## Ce1 O8 Zr3 (space group P1)
ML-DFT (r2SCAN) results
elastic constant C11: 327 GPa